Crystal & Method & Remark & n-type Schottky barrier height [eV] \\
\hline
monolayer PbI2 on In(101) & ML-r2SCAN+rVV10 with HSE06 band edges & this method failed a lab check & -0.26 \\
MoTe2 monolayer on a ZrTe2 electrode & ML-r2SCAN+rVV10 with HSE06 band edges & this method failed a lab check & 1.17 \\
MoSSe monolayer (S side down) on an Ir (110) electrode & ML-r2SCAN+rVV10 with HSE06 band edges & this method failed a lab check & 0.74 \\
SnS2 monolayer on a Sn (100) electrode & ML-r2SCAN+rVV10 with HSE06 band edges & this method failed a lab check & 0.20 \\
PtS2 monolayer on an Au (100) electrode & ML-r2SCAN+rVV10 with HSE06 band edges & this method failed a lab check & 0.91 \\
SnSe monolayer on a PdTe2 electrode & ML-r2SCAN+rVV10 with HSE06 band edges & this method failed a lab check & 1.09 \\
SnS monolayer on a Cr (110) electrode & ML-r2SCAN+rVV10 with HSE06 band edges & this method failed a lab check & 0.96 \\
PdS2 monolayer on a Cu (100) electrode & ML-r2SCAN+rVV10 with HSE06 band edges & this method failed a lab check & 0.58 \\
α-In2Se3 monolayer (octahedral In down) on a Bi (01-12) electrode & ML-r2SCAN+rVV10 with HSE06 band edges & this method failed a lab check & -0.43 \\
PdS2 monolayer on a NbS2 electrode & ML-r2SCAN+rVV10 with HSE06 band edges & this method failed a lab check & 1.66 \\
SnSe monolayer on a ZrSiSe electrode & ML-r2SCAN+rVV10 with HSE06 band edges & this method failed a lab check & 1.40 \\
monolayer phosphorene on ZrSiSe & ML-r2SCAN+rVV10 with HSE06 band edges & this method failed a lab check & 0.95 \\